Surrogate-model predictions

{"compound": "m-HfO2", "system": "complex formed by Hf-site Mo and a vacant Hf site", "method": "surrogate HSE06", "complex binding energy (neutral pair from neutral constituents, energy released on pairing) [eV]": 2.95}